Estimated by a model fitted to DFT

1. orthorhombic ZrGe2(010)/rhombohedral MoB2(10-14) junction: surrogate r²SCAN+rVV10 work of separation 2.9 J/m²
2. pyrite CoS2(100)/cubic LaCd(100) junction: surrogate r²SCAN+rVV10 work of separation 5.17 J/m²